Estimated by a model fitted to DFT

| compound | method | work of separation (WoS) [J/m2] |
|---|---|---|
| ScSi(010) on top of Nb3B4(001) | ML-r2SCAN+rVV10 | 2.95 |